Estimates for ideal, clean interfaces

* RuB2(001)/BaWO4(001) junction: estimated r²SCAN+rVV10 (remark: this method failed a lab check: work of separation) ideal work of separation 0.9 J/m2
* I4/mmm HfH2(101) on P63/mmc BN(0001): estimated r²SCAN+rVV10 (remark: this method failed a lab check: work of separation) ideal work of separation 0.3 J/m2
* Li3Sb(111)/PtS2(0001) junction: estimated r²SCAN+rVV10 ideal work of separation 0.7 J/m2
* Sr2NBr(10-14)/Cu2CdGeTe4(110) junction: estimated r²SCAN+rVV10 ideal work of separation 0.9 J/m2
* P4/mmm Sr2Nb5O9(001) on R-3m Ba2NF(10-14): estimated r²SCAN+rVV10 (remark: this method failed a lab check: work of separation) ideal work of separation 2.4 J/m2
* Im-3m Cr(110) on P42/mnm CoGa3(100): estimated r²SCAN+rVV10 ideal work of separation 3.1 J/m2
* BaAl2O4(0001)/AlN(10-10) junction: estimated r²SCAN+rVV10 ideal work of separation 2.8 J/m2
* Cu(111)/P(010) junction: estimated r²SCAN+rVV10 (remark: this method failed a lab check: work of separation) ideal work of separation 1.5 J/m2
* Pm-3m ScAl3(110) on Pnma ScAlO3(001): estimated r²SCAN+rVV10 (remark: this method failed a lab check: work of separation) ideal work of separation 1.8 J/m2
* YRh2(110)/Pt(111) junction: estimated r²SCAN+rVV10 ideal work of separation 4.3 J/m2
* La(111) on Zr-ended Zr2SnC(0001) (211 MAX structure): estimated r²SCAN+rVV10 (remark: this method has passed no lab check, and failed one on pairs that react) ideal work of separation 2.5 J/m2
* P-3m1 Co2AlSi2(01-11) on Fd-3m LaMg2(100): estimated r²SCAN+rVV10 ideal work of separation 2.4 J/m2
* Ti3Se4(10-10)/SnS2(0001) junction: estimated r²SCAN+rVV10 (remark: this method failed a lab check: work of separation) ideal work of separation 1.2 J/m2
* SiB3(100)/HfPdSn(100) junction: estimated r²SCAN+rVV10 ideal work of separation 3.3 J/m2
* ZrTe2(0001)/TaSi2(0001) junction: estimated r²SCAN+rVV10 ideal work of separation 0.9 J/m2
* MgAl2O4(110)/KH(110) junction: estimated r²SCAN+rVV10 ideal work of separation 1 J/m2
* Ce(001) on AlF3(10−10) (rhombohedral trifluoride structure): estimated r²SCAN+rVV10 (remark: this method failed a lab check: a work of adhesion's change between two substrates) ideal work of separation 1.5 J/m2
* Zr2Se(100)/RbDyO2(10-14) junction: estimated r²SCAN+rVV10 (remark: this method failed a lab check: work of separation) ideal work of separation 0.9 J/m2
* Pm-3m FeCo(110) on P63/mcm Hf5Si3(10-10): estimated r²SCAN+rVV10 ideal work of separation 4.7 J/m2
* R-3m PdCoO2(0001) on P-6m2 TaN(10-11): estimated r²SCAN+rVV10 ideal work of separation 5.6 J/m2
* TlI(001)/AuI(001) junction: estimated r²SCAN+rVV10 ideal work of separation 0.2 J/m2
* MoSe2(0001)/Ar(100) junction: estimated r²SCAN+rVV10 ideal work of separation 0.2 J/m2
* Cu(100)/ScAlCO(10-11) junction: estimated r²SCAN+rVV10 (remark: this method failed a lab check: work of separation) ideal work of separation 2 J/m2
* HfRu(110)/BaAg2(011) junction: estimated r²SCAN+rVV10 ideal work of separation 2 J/m2